Surrogate-model predictions

Pd(001) on top of WSi2(001) by ML-estimated r2SCAN+rVV10 (remark: this method has passed no lab check, and failed one on pairs that react) → interfacial work of separation 4.84 J m-2
Ta5Ge3(110) (I4/mcm) on FeNi3(100) (Pm-3m) by ML-estimated r2SCAN+rVV10 → interfacial work of separation 5.1 J m-2
Ce(111) on top of Zr-terminated SrZrO3(101) by ML-estimated r2SCAN+rVV10 (remark: this method failed a lab check: a work of adhesion's change between two substrates) → interfacial work of separation 1.75 J m-2
Ir3Si(101) (I4/mcm) on Ru7B3(11-20) (P6_3mc) by ML-estimated r2SCAN+rVV10 → interfacial work of separation 4.89 J m-2
Fm-3m HfO2(110) on F-43m SiC(110) by ML-estimated r2SCAN+rVV10 → interfacial work of separation 2.52 J m-2
RhSi(111) (P2_13) on Y2C(0001) (R-3m) by ML-estimated r2SCAN+rVV10 → interfacial work of separation 3.42 J m-2
Ti2AlN(10-10) (P6_3/mmc) on CaSO4(100) (Cmcm) by ML-estimated r2SCAN+rVV10 (remark: this method failed a lab check: work of separation) → interfacial work of separation 0.46 J m-2
HfB2(10-11) (P6/mmm) on TiSi2(021) (Cmcm) by ML-estimated r2SCAN+rVV10 → interfacial work of separation 3.02 J m-2
VNi3(001) (I4/mmm) on IrO2(110) (P4_2/mnm) by ML-estimated r2SCAN+rVV10 → interfacial work of separation 4.54 J m-2
Fm-3m SrTe(100) on Fm-3m NaBr(100) by ML-estimated r2SCAN+rVV10 → interfacial work of separation 0.23 J m-2
MnSb(10-10) (P6_3/mmc) on HfO2(110) (Pca2_1) by ML-estimated r2SCAN+rVV10 (remark: this method failed a lab check: work of separation) → interfacial work of separation 0.85 J m-2
VH2(111) (Fm-3m) on TaO2(100) (P4_2/mnm) by ML-estimated r2SCAN+rVV10 → interfacial work of separation 1.64 J m-2
SnS2(0001) (P-3m1) on BaHBr(001) (P4/nmm) by ML-estimated r2SCAN+rVV10 → interfacial work of separation 0.28 J m-2
IrF3(10-14) (R-3c) on ThS2(011) (Pnma) by ML-estimated r2SCAN+rVV10 → interfacial work of separation 2.88 J m-2
Pmmn Ag3Sn(001) on Fd-3m Ti2C(100) by ML-estimated r2SCAN+rVV10 → interfacial work of separation 2.36 J m-2
NbAs(001) (I4_1md) on Ti2InN(0001) (P6_3/mmc) by ML-estimated r2SCAN+rVV10 → interfacial work of separation 4.36 J m-2